Machine-learning estimates for possibly hypothetical materials (not simulated directly).

[ML-r2SCAN+rVV10] amorphous Ge33Te25Se26S16 (remark: a learned potential made the glass): density = 4.40 g/cm³
[ML-r2SCAN on a learned potential's paths] Ti24Zn7In8Rh (Cmcm, orthorhombic), Ti vacancy (V_Ti) diffusion, path: the easiest: migration barrier = 0.88 eV
[ML-DFT (r2SCAN)] Ba2Ca12Si7 (P-3, trigonal): formation energy = -0.50 eV per atom
[ML-r2SCAN+rVV10] ordered Rb0.375K0.625Cl (R-3m, rhombohedral): hole mass = 4.1 m_e
[ML-r2SCAN+rVV10 with HSE06 band edges] interface between Cr(110) and CaF2(110): electron barrier = 3.27 eV
[ML-r2SCAN on a learned potential's paths] Cu3Ga (Fm-3m, cubic), Cu vacancy (V_Cu) diffusion, path: the easiest: migration barrier = 0.45 eV
[ML-DFT (r2SCAN)] Ni2H6Rh (Fm-3m, cubic): bulk modulus = 143 GPa
[ML-hybrid DFT (HSE06)] SbPO3 (P2_1/c, monoclinic), vanadium-for-P substitution (remark: further charges may be stable): transition level above valence band (0/-1) = 2.71 eV
[ML-HSE06 with spin–orbit coupling] Si/AlAs0.875P0.125 grown on GaAs(001) (remark: this method failed a lab check): hole barrier from the first layer into the second = 0.48 eV
[ML-r2SCAN+rVV10 on a learned potential's paths] BaTmCuS3 (Cmcm, orthorhombic), Tm_i migration, ion charge: 3, path: the easiest: migration barrier = 1.60 eV
[ML-DFT (r2SCAN)] CaMgH4 (C2/c, monoclinic), (021) surface plane: ionization potential = 5.43 eV
[ML-DFT (r2SCAN)] Ni3Ag2Pt4 (Pnnm, orthorhombic): shear modulus = 66 GPa
[ML-PBEsol with spin–orbit coupling] Ti2Cd3Pd2 (P-62m, hexagonal): resistivity at 300 K = 66 μΩ cm
[ML-r2SCAN and r2SCAN+rVV10] MgZnSn2As4 (I-4): static dielectric constant = 13.9
[ML-r2SCAN+rVV10 with HSE06 band edges] P63mc MgTe(11-20) on P-3m1 Pr2O2Se(0001) (remark: 4f levels left out): valence offset (film less substrate) = 0.15 eV
[ML-hybrid DFT (HSE06)] amorphous Te83O17 (remark: a learned potential made the glass): predicted gap without tail states = 1.29 eV